Output of a DFT surrogate for possibly hypothetical materials (not first-principles results).

With ML-PBEsol, we obtain for Bi3Ru3Zn2 (No. 63) a bulk modulus K of 104 GPa.
With ML-r2SCAN, we obtain for Sc7Tl2N4 (No. 187) a bulk modulus K of 122 GPa.